Crystal, Symmetry, System, Functional, Remark, Result
Y₄Be₄(BO₄)[B₃O₈(OH)₂](OH)₆, No. 1, -, ML-r²SCAN+rVV10, -, bulk elastic modulus 137 GPa
LiSn₂Br₅, No. 5, (101̄) face, ML-r²SCAN+rVV10, -, E_surf 0.19 J/m²
WIr on AlGaN2(000-1), -, -, ML-r²SCAN with HSE06 band edges, this method failed a lab check, Schottky barrier Φn 2.08 eV
MgNd2O4, Cc, -, ML-r2SCAN, -, direction-averaged coefficient of linear thermal expansion (CLTE) at 300 K 11.1 ppm/°C
glassy NbTeSe (atomic ratio Nb:Te:Se = 7:88:5), -, -, ML-r²SCAN with HSE06's shift, a learned potential made the glass; this method failed a lab check, estimated optical band gap Eg from the Tauc plot 0.55 eV
"Zn₀.₇₅Cd₀.₂₅S₀.₈₁₂₅Se₀.₁₈₇₅/ZnₓMg₁₋ₓSe (x = 0.8125) heterojunction, strained to GaAs (001)", -, -, ML-HSE06 with spin–orbit coupling, this method failed a lab check, ΔEc (Zn₀.₈₁₂₅Mg₀.₁₈₇₅Se relative to Zn₀.₇₅Cd₀.₂₅S₀.₈₁₂₅Se₀.₁₈₇₅) 0.19 eV
Cu₂CdSiTe₄ (103) with a hexagonal C (0001) overlayer, -, -, ML-r²SCAN+rVV10, this method failed a lab check, ideal work of separation 0.20 J/m²
Fe₂RhNi₄Cu, No. 99, (001) face, ML-r2SCAN, -, E_surf 2.20 J/m²
P-3m1 Tm2O2S(01-11) on P4/nmm WO3(001), -, -, ML-r²SCAN+rVV10 with HSE06 band edges, 4f levels left out, ΔEv (Tm₂O₂S relative to WO₃) 1.91 eV
RbB₃O₅, No. 19, (100) face, ML-r2SCAN, -, ionization potential 5.70 eV
Sc (0001) in contact with MoSi-terminated Mo₅Si₃ (110), -, -, ML-r²SCAN+rVV10, this method failed a lab check, ideal work of separation 3.90 J/m²
monolayer SnSe on Nb2CS2, -, -, ML-r²SCAN+rVV10 with HSE06 band edges, this method failed a lab check, Schottky barrier Φn 1.57 eV